crystal  space group  case  functional  migration barrier [eV]
Hg₂CdTe₂S  Cc, monoclinic  V_Te migration, ion charge: 2, path: the easiest  ML-r2SCAN+rVV10 on a learned potential's paths  0.79
Te2B3  Cmcm  B migration by the vacancy mechanism, path: the easiest  ML-r2SCAN on a learned potential's paths  1.41
manganese hafnium molybdenum oxide (MnHfMoO₇)  P3̄, trigonal  Mn interstitial migration, ion charge: 2, path: the easiest  ML-r2SCAN on a learned potential's paths  1.75
YZrGe2  Amm2  Y migration by the vacancy mechanism, path: the easiest  ML-r2SCAN on a learned potential's paths  2.09
InAlP2  P-4m2  In migration by the interstitial mechanism, charge: 3, path: the easiest  ML-r2SCAN on a learned potential's paths  0.96
intermetallic ScZr₃Ti₂  P6̄2m, hexagonal  Zr interstitial migration, path: the easiest  ML-r2SCAN on a learned potential's paths  0.39
titanium iridium ruthenium oxide (Ti₂Ir₇Ru₇O₃₂)  P4/nmm, tetragonal  V_O migration, path: the easiest  ML-r2SCAN on a learned potential's paths  1.96
Mg2CdSO2  Cmc21  O migration by the interstitial mechanism, path: the easiest  ML-r2SCAN+rVV10 on a learned potential's paths  0.99
ordered Zn₀.₇₅Cd₀.₂₅S  I4̄2m, tetragonal  V_S migration, ion charge: -2, path: the easiest  ML-HSE06 on a learned potential's paths  1.50
ordered Mg₀.₇₅Cd₀.₂₅O  P4̄3m, cubic  V_O migration, ion charge: -2, path: the easiest  ML-r2SCAN on a learned potential's paths  1.54
cesium mercury antimonide (CsHgSb)  Pbca, orthorhombic  Cs interstitial migration, ion charge: 3, path: the easiest  ML-r2SCAN on a learned potential's paths  0.15
NaFe₃Al₆Sn₆O₂₁(BO₃)₃F  R3m, rhombohedral  F interstitial migration, ion charge: -1, path: the easiest  ML-r2SCAN+U on a learned potential's paths  1.55